# Learned estimates of DFT results for possibly hypothetical materials

Calculations on interstitial N in CdCN2 (I-42d) with ML-DFT-HSE06 (remark: further charges may be stable) yield a donor level (+/0) below Ec of 2.84 eV.
With ML-DFT-HSE06, we obtain for a Se antisite on the As site in In₈Mn₈SbAs₇Se₈ (No. 160) (remark: further charges may be stable) a donor level (+/0) below Ec of 0.10 eV.
With ML-r2SCAN with HSE06 band edges, we obtain for Hf-site Nb in Hf₂CN₄ (No. 164) (remark: further charges may be stable) a donor level (+/0) below Ec of 0.88 eV.
Calculations on H at an interstitial site in IrGeS (No. 61) with ML-r2SCAN with HSE06 band edges (remark: further charges may be stable) yield a donor level (+/0) below Ec of 0.20 eV.
Calculations on Sn on In's site in Ag2In2Se3S (C2) with ML-DFT-HSE06 (remark: further charges may be stable) yield a donor level (+/0) below Ec of 0.00 eV.
With ML-DFT-HSE06, we obtain for Ge-site Al in LiGeBO₄ (No. 82) (remark: further charges may be stable) a donor level (+/0) below Ec of 6.23 eV.
Calculations on Ge on Sn's site in MgAl2SnAs4 (I-42m) with ML-r2SCAN+rVV10 with HSE06 band edges (remark: further charges may be stable) yield a donor level (+/0) below Ec of 1.91 eV.
With ML-r2SCAN with HSE06 band edges, we obtain for Si on Ga's site in Mg5Ga6O14 (Cmc21) (remark: further charges may be stable) a donor level (+/0) below Ec of 0.00 eV.
With ML-r2SCAN with HSE06 band edges, we obtain for Ag on Mg's site in AgMg2InS4 (I-42m) (remark: further charges may be stable) a donor level (+/0) below Ec of 2.55 eV.
Calculations on Zn-site In in Sn₂Ag₁₄Zn₂Te₁₁ (No. 4) with ML-r2SCAN+rVV10 with HSE06 band edges (remark: further charges may be stable) yield a donor level (+/0) below Ec of 0.28 eV.
Calculations on W on Ta's site in Ta2Ni3S8 (Pbam) with ML-r2SCAN with HSE06 band edges (remark: further charges may be stable) yield a donor level (+/0) below Ec of 0.20 eV.
With ML-DFT-HSE06, we obtain for H at an interstitial site in ZrInTbS₅ (No. 2) (remark: further charges may be stable; 4f levels left out) a donor level (+/0) below Ec of 0.10 eV.
With ML-DD-RSH-CAM, we obtain for As-site O in icosahedral boron arsenide (B₆As) (remark: further charges may be stable) a donor level (+/0) below Ec of 2.73 eV.
Calculations on O-site F in Cd₃SiO₅ (No. 129) with ML-DFT-HSE06 (remark: further charges may be stable) yield a donor level (+/0) below Ec of 0.00 eV.
Calculations on C on Bi's site in Nb2Ir2InBi (I-42d) with ML-DFT-HSE06 (remark: further charges may be stable) yield a donor level (+/0) below Ec of 0.61 eV.
With ML-DFT-HSE06, we obtain for a Sb vacancy in Be₂Ge₂AsSb₃ (No. 5) (remark: further charges may be stable) a donor level (+/0) below Ec of 0.59 eV.
With ML-r2SCAN with HSE06 band edges, we obtain for Cu at an interstitial site in fluorite CaF₂ (remark: further charges may be stable) a donor level (+/0) below Ec of 2.26 eV.
With ML-DFT-HSE06, we obtain for Sb-site Te in GaPt₂Zr₂Sb (No. 122) (remark: further charges may be stable) a donor level (+/0) below Ec of 0.04 eV.
With ML-DD-RSH-CAM, we obtain for Th-site Nb in ThSrO₃ (No. 62) (remark: further charges may be stable) a donor level (+/0) below Ec of 2.27 eV.
Calculations on Al on Zn's site in ZnGeO3 (R3c) with ML-r2SCAN with HSE06 band edges (remark: further charges may be stable) yield a donor level (+/0) below Ec of 0.02 eV.
Calculations on a native O interstitial in NbZrLi₃Te₂O₁₂ (No. 1) with ML-r2SCAN with HSE06 band edges (remark: further charges may be stable) yield a donor level (+/0) below Ec of 2.52 eV.
Calculations on Sr on K's site in K3BAs2 (C2/c) with ML-DD-RSH-CAM (remark: further charges may be stable) yield a donor level (+/0) below Ec of 0.29 eV.
Calculations on an Y antisite on the Ca site in Y₂Ca₂O₅ (No. 139) with ML-DFT-HSE06 (remark: further charges may be stable) yield a donor level (+/0) below Ec of 0.11 eV.
Calculations on Sr-site Ca in Sr₄SbAsO (No. 107) with ML-r2SCAN+rVV10 with HSE06 band edges (remark: further charges may be stable) yield a donor level (+/0) below Ec of 1.91 eV.